These calculated values have been blurred a little, so none is exact.

The predicted segregation energy (from the interior of GaAs) for Mn substituting for Al or Ga at the Al0.25Ga0.75As/GaAs(001) interface (1.56×10¹⁴/cm²), using approximate r²SCAN, is about -0.01 eV.
Estimated segregation energy at the deepest site for Re dissolved in Ag at 500 K (approximate r²SCAN): about -0.21 eV.
With approximate HSE, the binding energy (positive if they attract) (Fermi level at mid-gap) for Mg on Zn's site next to a vacancy of In in InGaZnO4 (P2/m, an ordered alloy) (remark: Mg_Zn–v_In(-2) can rearrange into a lower defect; Mg_Zn–v_In can rearrange into a lower defect) is 0.42 eV.
For the Sc-Zn pair (ScGa–ZnGa) in wurtzite GaN (P63mc, #186), the approximate HSE binding energy (positive if they attract) (Sc_Ga(0) + Zn_Ga(0) → Sc_Ga–Zn_Ga(0)) is -0.18 eV.
As for the Ge-Mg pair (GeIn–MgIn) in c-In2O3, the transition level above valence band (+1/0) with approximate HSE comes out at about 0.44 eV.
The short answer is that the approximate r²SCAN segregation energy (from the interior of Si) for the GaP/Si(001) interface containing Na interstitials (1.69×10¹⁴/cm²) is about 0.03 eV.
For interstitial Ti (Ti_i) diffusion in zinc-blende ZnSe (F-43m, #216, 1+ charge state, unpaired electrons: 3) (remark: The search reached its limit of time before it had tried every likely hop, so a lower path is likelier than usual; If the spin changes on the way, to 1 unpaired electrons, the barrier in r2SCAN could be as low as 1.28 eV), approximate HSE gives the migration barrier (in all three dimensions) as 1.22 eV.
According to approximate r²SCAN, the segregation energy (from the interior of Si0.75Ge0.25) for substitutional Sb on Ge or Si sites at the Si0.75Ge0.25/Si(110) interface (0.6×10¹⁴/cm²) (remark: the alloy is an ordered stand-in) equals about 0.05 eV.
In the approximate r2SCAN+rVV10 with HSE06 band edges description of Pna21 ZnSiN2(010) on Pna21 CdP2(100), the valence offset (film less substrate) is -1.68 eV.
Here the energy relative to the main interface site (in place of Si, in the second atomic layer of Si) for P in place of Ge or Si at the interface of Si0.5Ge0.5 on Si(001) (1.69×10¹⁴ per cm²) (remark: the alloy is an ordered stand-in) is given by approximate HSE as about 0.0 eV.
